Estimates, from a fitted model

Y₂Te₅ (yttrium telluride) is described by an ML-estimated bulk modulus of 77 GPa.
Datasheet — Zn3P1.98As0.02
ML-estimated electron affinity χ ........ 3.39 eV
Specification: ML-estimated highest phonon frequency of CuSe₂Br, 208 cm⁻¹
Assume the ML-estimated heat of formation of KTeH₂Br is -0.71 eV/atom.